# Output of a DFT surrogate (not simulated directly)

Calculations on the (101̄2) surface plane of K₂Al₂V₂O₉ in P3̄c1 with ML-r2SCAN yield an ionization potential of 6.4 eV.